Estimated by a model fitted to DFT

R32 Ni3S2(10-11) on Fd-3m LaRh2(111) was studied in ML-estimated r2SCAN+rVV10, where its interface separation energy equals 2.3 J/m2.

Within ML-estimated r2SCAN+rVV10, cubic ZnS (110)/tetragonal ZnSiAs2 (110) is found to have an interface separation energy of 1.4 J/m2.